Estimates, from a fitted model

Columns: ML-estimated band gap [electron volts]; ML-estimated Debye characteristic temperature [K]; ML-estimated heat conductivity [W/(m K)]; ML-estimated volume per atom [Å³/atom]; ML-estimated compression modulus [GPa]
EuICl (No. 62) = 3.06, 168, 0.83, 30.3, 32.9
Al$_{0.1}$Cd$_{0.9}$Sb$_{0.06}$Te$_{0.94}$ = 1.46, 165, 1.50, 33.0, 40.8
K$_2$Cd(RuO$_3$)$_2$ (No. 166) = 0.80, 317, 2.48, 14.60, 84
Ru0.95Ir0.05S1.92 (Pa-3) = 1.35, 530, 16.9, 14.62, 194
K$_3$NaSn$_3$Se$_{7.25}$S$_{0.75}$ = 2.18, 158, 0.63, 30.3, 16.8
S$_2$Cl = 2.79, 170, 2.13, 26.8, 8.7
Na2Ir(BrO3)6 = 2.32, 228, 1.56, 15.15, 22.6
H$_{0.46}$P$_{0.6}$Ge$_{0.4}$Cl$_2$ = 4.04, 153, 1.13, 26.0, 7.4
Ba$_2$GeO$_4$ = 5.10, 315, 2.17, 17.03, 74
tetragonal HgAgCuSnO4 (I-4) = 1.32, 233, 2.01, 14.67, 103
In$_2$B$_{0.6}$Co$_{0.4}$P$_3$O$_{12}$ = 4.03, 458, 2.87, 12.61, 72
Ru$_{0.9}$Rh$_{0.1}$S$_{1.96}$ = 1.25, 528, 14.2, 14.75, 186
Os0.75Fe0.25P2 = 0.75, 566, 18.3, 14.19, 195
LaNd3Se6 = 1.54, 237, 1.01, 26.7, 68
Si0.91Ge0.09 = 1.02, 562, 35.4, 20.3, 93
Sb2IrBrO4 (P21/c) = 1.88, 216, 2.76, 17.31, 43.0